Estimates from a network trained on simulations for materials that may not exist (not simulated directly).

[ML-r2SCAN meta-GGA] tetragonal LaPt6Sb in #123: E_coh = 5.7 eV per atom
[ML-r2SCAN meta-GGA] tetragonal Hf2CoRh9 in #123: E_coh = 6.1 eV per atom
[ML-r2SCAN meta-GGA] hexagonal SrRh3Sn2 in #191: E_coh = 4.7 eV per atom
[ML-r2SCAN+rVV10] tetragonal Ac2PbSe in #136: E_coh = 4.8 eV per atom
[ML-r2SCAN meta-GGA] Li2Ce2Zr4NbN9 in Pmm2: E_coh = 6.3 eV per atom
[ML-r2SCAN meta-GGA] tetragonal IrRhAu2 in #99: E_coh = 4.8 eV per atom
[ML-r2SCAN meta-GGA] monoclinic Na12Sc9Al6BiS30 in #15: E_coh = 4.5 eV per atom
[ML-r2SCAN meta-GGA] tetragonal Y2Sc2Ge2N in #139: E_coh = 5.4 eV per atom
[ML-r2SCAN+rVV10] triclinic AlNb9Se20 in #2: E_coh = 4.9 eV per atom
[ML-r2SCAN meta-GGA] hexagonal IrGe in #189: E_coh = 5.8 eV per atom
[ML-r2SCAN meta-GGA] Pt2Se in C2/c: E_coh = 4.9 eV per atom
[ML-r2SCAN meta-GGA] Ba8PdBi4 in R-3m: E_coh = 3.2 eV per atom
[ML-r2SCAN meta-GGA] monoclinic Y4Mg3Ge3Ru2Au in #12: E_coh = 4.4 eV per atom
[ML-r2SCAN meta-GGA] monoclinic ZnCaV2O7 in #4: E_coh = 5.6 eV per atom
[ML-r2SCAN meta-GGA] monoclinic Li2V4N5 in #12: E_coh = 5.3 eV per atom
[ML-r2SCAN meta-GGA] orthorhombic PtPdSn in #62: E_coh = 4.9 eV per atom
[ML-r2SCAN meta-GGA] rhombohedral RuGe64 in #166: E_coh = 3.8 eV per atom
[ML-r2SCAN meta-GGA] In4Ge3O12 in P-1: E_coh = 4.8 eV per atom
[ML-r2SCAN meta-GGA] cubic Na3GaC in #221: E_coh = 2.5 eV per atom
[ML-r2SCAN+rVV10] tetragonal Zn3Sb2 in #137: E_coh = 2.2 eV per atom
[ML-r2SCAN meta-GGA] hexagonal Ti4SnC2Cl in #187: E_coh = 5.9 eV per atom
[ML-r2SCAN meta-GGA] cubic In3MgO in #221: E_coh = 3.0 eV per atom
[ML-r2SCAN+rVV10] rhombohedral CsAg2BiBr6 in #148: E_coh = 2.8 eV per atom
[ML-r2SCAN meta-GGA] tetragonal ZrIrPtIn in #119: E_coh = 6.1 eV per atom
[ML-r2SCAN meta-GGA] hexagonal V12In3Co2GeC6 in #187: E_coh = 5.5 eV per atom
[ML-r2SCAN meta-GGA] Gd8Lu7VO24 in P21/c: E_coh = 7.1 eV per atom
[ML-r2SCAN meta-GGA] tetragonal Ca2ScTaO6 in #87: E_coh = 6.8 eV per atom
[ML-r2SCAN meta-GGA] triclinic Sr7U4NiF44 in #1: E_coh = 4.9 eV per atom
[ML-r2SCAN+rVV10] monoclinic NiIrSi2 in #14: E_coh = 6.2 eV per atom
[ML-r2SCAN meta-GGA] cubic Mn4Ni3Sn4 in #215: E_coh = 3.8 eV per atom
[ML-r2SCAN meta-GGA] Pb2As2SnO7 in Cmcm: E_coh = 4.2 eV per atom
[ML-r2SCAN meta-GGA] tetragonal HfVNi14 in #123: E_coh = 4.9 eV per atom